Surrogate-model predictions

monoclinic HfO2, extra Fe atom between lattice sites and the O vacancy side by side by ML-HSE06 => binding energy (positive if they attract) (v_O(+2) + Fe_i(+2) → v_O–Fe_i(+4)) -0.33 eV
4H-SiC, nearest-neighbour pair of the P_C substitutional defect and Sn occupying one C site by ML-HSE06 => binding energy (positive if they attract) (Fermi level at mid-gap) -0.23 eV